README: all listed values are machine-learned estimates of what the stated method would give and should not be cited as calculations or measurements. Some random noise has been added.

Method: ML-r2SCAN; property: dopant segregation energy; structure: an extra Ta atom between lattice sites at an interface site in the BeAu/Si(111) stack (remark: an idealized interface); value: -2.2 eV.
For the dopant segregation energy (best interface site relative to the semiconductor interior, negative if the interface is preferred) of the Sc/Ge(111) heterointerface hosting vanadium at an interstitial site (remark: an idealized interface), ML-r2SCAN yields -2.4 eV.
In the case of interstitial Al at the interface that Si(001) forms with Pd (remark: an idealized interface), the segregation energy (final minus initial energy as the dopant leaves the semiconductor interior for the best interface site) from ML-r2SCAN is about -3.6 eV.
We consider the Mo interstitial placed at the ZrRh3-on-Si(001) interface (remark: an idealized interface), for which the ML-r2SCAN segregation energy per atom (most stable interface position minus a position inside the semiconductor) is -2.1 eV.
The predicted interfacial segregation energy (energy at the preferred interface site, taking the semiconductor interior as zero) for N on the Ge sublattice sitting between the Mo3Ge film and the Ge(001) surface (remark: an idealized interface), using ML-r2SCAN, is about -2.3 eV.
